Machine-learning estimates for possibly hypothetical materials.

1. Rb3GaF7 (Cm): ML-r²SCAN shifted to the HSE06 gap refractive index in the long-wavelength limit 1.469
2. Sr4GaTaO8 (Cmmm): ML-r²SCAN+U shifted to the HSE06 gap refractive index in the long-wavelength limit 1.91
3. Na5FrCl6 (C2/m): ML-r²SCAN shifted to the HSE06 gap refractive index in the long-wavelength limit 1.593
4. Se14H12Br2O2 (P-1): ML-r²SCAN+rVV10 shifted to the HSE06 gap refractive index in the long-wavelength limit 2.47
5. C20H16BrNO (P-1): ML-r²SCAN+rVV10 shifted to the HSE06 gap refractive index in the long-wavelength limit 1.86
6. BiInSe (P21/m): ML-r²SCAN shifted to the HSE06 gap + SOC refractive index in the long-wavelength limit 3.71
7. BaLi3InS4 (Cm): ML-r²SCAN shifted to the HSE06 gap refractive index in the long-wavelength limit 2.10
8. Rb2CdHfS4 (P2/m): ML-r²SCAN shifted to the HSE06 gap refractive index in the long-wavelength limit 2.32
9. Zn2VN3 (Cmc21): ML-r²SCAN shifted to the HSE06 gap refractive index in the long-wavelength limit 2.76
10. LaNiO3 (P21/m): ML-r²SCAN+U shifted to the HSE06 gap refractive index in the long-wavelength limit 2.50
11. ErInGeS (I212121): ML-r²SCAN+rVV10 shifted to the HSE06 gap refractive index in the long-wavelength limit 3.73
12. TlAcS3 (P21/m): ML-r²SCAN shifted to the HSE06 gap refractive index in the long-wavelength limit 2.54
13. C6H5NO2S3 (P21/c): ML-r²SCAN+rVV10 shifted to the HSE06 gap refractive index in the long-wavelength limit 1.96
14. Cs2Ga2P2S9 (Pmn21): ML-r²SCAN+rVV10 shifted to the HSE06 gap refractive index in the long-wavelength limit 2.07
15. NaAg7Ta8O24 (Pm): ML-r²SCAN shifted to the HSE06 gap refractive index in the long-wavelength limit 2.23
16. NaGdGeSe3 (P21/m): ML-r²SCAN+rVV10 shifted to the HSE06 gap refractive index in the long-wavelength limit 2.82
17. Pb2ZrTiO6 (R3): ML-r²SCAN shifted to the HSE06 gap + SOC refractive index in the long-wavelength limit 2.39
18. Li2B3O2N2F (Cmc21): ML-r²SCAN shifted to the HSE06 gap refractive index in the long-wavelength limit 1.70
19. In14H10GaNO2 (Cc): ML-r²SCAN+rVV10 shifted to the HSE06 gap refractive index in the long-wavelength limit 3.24
20. Gd2NbO5 (P21/c): ML-r²SCAN shifted to the HSE06 gap refractive index in the long-wavelength limit 2.24
21. Rb3Gd2InS6 (C2/m): ML-r²SCAN+rVV10 shifted to the HSE06 gap refractive index in the long-wavelength limit 2.22
22. C12H6F6P2S (C2/c): ML-r²SCAN+rVV10 shifted to the HSE06 gap refractive index in the long-wavelength limit 1.79
23. CsTl2LaCl6 (R3): ML-r²SCAN shifted to the HSE06 gap + SOC refractive index in the long-wavelength limit 1.75
24. YNaPoS (R-3m): ML-r²SCAN shifted to the HSE06 gap + SOC refractive index in the long-wavelength limit 2.62
25. C14H9O10S2Mo (P-1): ML-r²SCAN+rVV10 shifted to the HSE06 gap refractive index in the long-wavelength limit 1.93
26. CuRuF6 (R-3): ML-r²SCAN+U shifted to the HSE06 gap refractive index in the long-wavelength limit 2.07
27. Ba3SrCa4F16 (Cm): ML-r²SCAN shifted to the HSE06 gap refractive index in the long-wavelength limit 1.491
28. YVO4 (I41/amd): ML-r²SCAN shifted to the HSE06 gap refractive index in the long-wavelength limit 2.03
29. AgHgBeInTe4 (I-4): ML-r²SCAN shifted to the HSE06 gap refractive index in the long-wavelength limit 3.02
30. Li7VO6 (R3): ML-r²SCAN shifted to the HSE06 gap refractive index in the long-wavelength limit 1.94
31. CdHg2Te3S9 (P-1): ML-r²SCAN shifted to the HSE06 gap refractive index in the long-wavelength limit 2.83
32. RbNa6SbO6 (R-3m): ML-r²SCAN shifted to the HSE06 gap refractive index in the long-wavelength limit 1.70